# Neural-network predictions (not simulated directly)

formula	symmetry	method	RPBE-calculated nitrogen adsorption energy ΔE_N* [eV]
Au2 Ga1 (111)	P2$_1$/m	ML-RPBE	1.52